Estimates, from a fitted model

Columns: ML-estimated a lattice parameter [Å]; ML-estimated thermal expansion coefficient α [ppm/K]; ML-estimated volume per atom [Å³]; ML-estimated Young modulus [gigapascals]; ML-estimated thermal conductivity [W/(m K)]
rhombohedral IrAgBa$_3$O$_6$ (space group R$\bar{3}$c), 10.7 12.2 16.37 100 1.25
hexagonal PrAs$_2$Ru$_3$ (space group P6/mmm), 5.52 11.0 16.88 194 9.2
CuMgGe (space group P4/nmm), 4.78 17.7 16.55 103 58
hexagonal Ba$_4$RbSb$_3$O$_{12}$ (space group P6$_3$mc), 7.4 12.4 15.66 125 1.71
cubic Fe$_2$CdNaF$_7$ (space group Fd$\bar{3}$m), 9.2 17.6 12.90 66 1.73
tetragonal La$_2$Li$_{0.9}$Cu$_{0.1}$O$_4$ (space group I4/mmm), 4.20 14.7 13.82 138 2.47
tetragonal In$_3$Ca$_5$ (space group I4/mcm), 8.8 21.4 32.7 39.8 6.3
rhombohedral NiGeAl$_2$O$_6$ (space group R$\bar{3}$), 5.11 8.1 9.17 317 7.0
Pr3MnAs5 (space group P63/mcm), 8.5 14.5 22.6 92 4.19
tetragonal Fe$_2$In$_2$Rb (space group I4/mmm), 4.82 22.1 25.1 45.3 4.78
cubic Pt$_2$Mn$_{1.48}$Au$_{0.52}$ (space group Pm$\bar{3}$m), 3.28 11.1 15.10 184 49.2
cubic Ca$_{0.7}$Y$_{0.3}$F$_{2.28}$ (space group Fm$\bar{3}$m), 6.5 17.2 13.28 109 3.06